A fitted model's guesses for possibly hypothetical materials (not first-principles results)

Calculations on c-BN(110) with a V3B2 overlayer with ML-r2SCAN with HSE06 band edges (remark: this method failed a lab check) yield an n-type barrier height of 3.1 eV.